Surrogate-model predictions

Y substituting for Ca complexed with Lu substituting for Ca in alpha-CaF2 was studied in surrogate HSE06 (remark: shallow levels aren't counted), where its trap level Et − Ev (2+/0) equals 8.19 eV. Within surrogate HSE06, As on O's site next to Ge on Al's site in θ-Al2O3 (space group C2/m) (remark: shallow levels aren't counted) is found to have a trap level Et − Ev (4+/3+) of 0.49 eV. A Co interstitial complexed with P substituting for Ga in wurtzite GaN was studied in ML-HSE06 (remark: shallow levels aren't counted), where its trap level Et − Ev (4+/3+) equals 0.6 eV. Sn substituting for Ga complexed with Nb substituting for Ga in β-Ga2O3 (space group C2/m) was studied in estimated HSE06, where its association energy for Nb_Ga (q = +1) + Sn_Ga (q = +1) ⇌ (Nb_Ga-Sn_Ga) (q = +2) (energy cost of separating the pair) equals -0.35 eV. N substituting for S complexed with Ca substituting for Mo in 2H-MoS2 was studied in surrogate HSE06 (remark: shallow levels aren't counted), where its trap level Et − Ev (2-/3-) equals 1.38 eV. Within ML-estimated HSE06, a Cu interstitial complexed with substitutional vanadium in diamond cubic Si is found to have an association energy for vanadium_Si (q = +1) + Cu_i (q = +1) ⇌ (vanadium_Si-Cu_i) (q = +2) (energy cost of separating the pair) of 0.03 eV. A Mn interstitial complexed with Sb substituting for Sc in cubic Sc2O3 (space group Ia-3) was studied in estimated HSE06 (remark: shallow levels aren't counted), where its trap level Et − Ev (0/-) equals 4.84 eV. A H interstitial complexed with Ba substituting for Si in 4H-SiC (space group P63mc) was studied in ML-estimated HSE06, where its association energy for neutral pair from neutral constituents (energy cost of separating the pair) equals 3.21 eV. Ti substituting for Zr complexed with Ba substituting for Zr in monoclinic ZrO2 was studied in ML-estimated HSE06, where its association energy for Ba_Zr (q = 0) + Ti_Zr (q = 0) ⇌ (Ba_Zr-Ti_Zr) (q = 0) (energy cost of separating the pair) equals 1.01 eV. Within surrogate HSE06, Re on W's site next to interstitial Li in 2H-WS2 (space group P63/mmc) (remark: shallow levels aren't counted) is found to have a trap level Et − Ev (+/0) of 0.9 eV. Within surrogate HSE06, Lu on In's site next to Zn on In's site in bixbyite In2O3 (space group Ia-3) is found to have an association energy for Lu_In (q = 0) + Zn_In (q = +1) ⇌ (Lu_In-Zn_In) (q = +1) (energy cost of separating the pair) of 0.13 eV. A N interstitial complexed with a Cu interstitial in α-quartz GeO2 (space group P3121) was studied in estimated HSE06 (remark: shallow levels aren't counted), where its trap level Et − Ev (0/-) equals 4.36 eV.